# ML estimates for real and hypothetical materials

ScRh5Ga2 in I4/mmm was studied in ML-r²SCAN, where its Im ε_inter at ħω = 1 eV equals 49.2. Within ML-r²SCAN, CdIn5S8 in F-43m is found to have an Im ε_inter at ħω = 1 eV of 0.430. Within ML-r²SCAN, BaSr4Au in C2/c is found to have an Im ε_inter at ħω = 1 eV of 25.2. Within ML-r²SCAN, SrCo2Ti2 in P4/nmm is found to have an Im ε_inter at ħω = 1 eV of 27.2. Within ML-r²SCAN, SnCuGe in Pnma is found to have an Im ε_inter at ħω = 1 eV of 52.6. Ba2Cu6Ag3 in P-62m was studied in ML-r²SCAN, where its Im ε_inter at ħω = 1 eV equals 32.5. Within ML-r²SCAN, MgIr12Pt3Rh8 in Cmcm is found to have an Im ε_inter at ħω = 1 eV of 86. Within ML-r²SCAN, Hf2GeNi in F-43m is found to have an Im ε_inter at ħω = 1 eV of 32.4. Within ML-r²SCAN, Ir2MgB2 in I4/mmm is found to have an Im ε_inter at ħω = 1 eV of 13.2. Within ML-r²SCAN, Ba2Cu3CdSb4 in P-4m2 is found to have an Im ε_inter at ħω = 1 eV of 6.7. Ce3Ti9Se4S6 in Amm2 was studied in ML-r2SCAN+rVV10, where its Im ε_inter at ħω = 1 eV equals 32.2. AgSrCuSi3 in Fmmm was studied in ML-r²SCAN, where its Im ε_inter at ħω = 1 eV equals 17.7. Ca2Mg4Sc5NiAu4 in P4/mmm was studied in ML-r²SCAN, where its Im ε_inter at ħω = 1 eV equals 31.0. Ba7Al12Ga2Pd3Au12 in P-3m1 was studied in ML-r²SCAN, where its Im ε_inter at ħω = 1 eV equals 34.3. Sr2Mg3Pt2 in C2/m was studied in ML-r²SCAN, where its Im ε_inter at ħω = 1 eV equals 33.6. Y9Sb2Te5Se2 in P-3m1 was studied in ML-r2SCAN+rVV10, where its Im ε_inter at ħω = 1 eV equals 15.4. Within ML-r²SCAN, ErNi2Al2 in I4/mmm is found to have an Im ε_inter at ħω = 1 eV of 30.5. BaIr5Sn2 in Immm was studied in ML-r²SCAN, where its Im ε_inter at ħω = 1 eV equals 40.2. YCu7Te2Pd6Au7 in P1 was studied in ML-r²SCAN, where its Im ε_inter at ħω = 1 eV equals 38.8. Within ML-r²SCAN, Ti2AuZrP in P4/mmm is found to have an Im ε_inter at ħω = 1 eV of 35.5. Within ML-r2SCAN+rVV10, AgIrBr6 in C2/m is found to have an Im ε_inter at ħω = 1 eV of 4.42. YVPd2 in P4/mmm was studied in ML-r²SCAN, where its Im ε_inter at ħω = 1 eV equals 38.0. Ca2Sb2Ir5Pd3 in C2/m was studied in ML-r²SCAN, where its Im ε_inter at ħω = 1 eV equals 40.0. Within ML-r²SCAN, Zr2CuSi in Pmn21 is found to have an Im ε_inter at ħω = 1 eV of 31.6. Y3Cu2Al7 in R-3m was studied in ML-r²SCAN, where its Im ε_inter at ħω = 1 eV equals 26.3. SrRh2Sn2B in P4/mmm was studied in ML-r²SCAN, where its Im ε_inter at ħω = 1 eV equals 21.7. Ba2YPt4In3 in P-4m2 was studied in ML-r²SCAN, where its Im ε_inter at ħω = 1 eV equals 30.0. Within ML-r²SCAN, RuHf22 in R-3m is found to have an Im ε_inter at ħω = 1 eV of 44.8. Tb3Nb3Al10Rh12 in Pnma was studied in ML-r²SCAN, where its Im ε_inter at ħω = 1 eV equals 37.3. LiEuS2 in R-3m was studied in ML-r²SCAN, where its Im ε_inter at ħω = 1 eV equals 3.73. Within ML-r²SCAN, BaNi2P2 in I4/mmm is found to have an Im ε_inter at ħω = 1 eV of 12.8. Ni3Pd2In3 in P-62m was studied in ML-r²SCAN, where its Im ε_inter at ħω = 1 eV equals 28.1.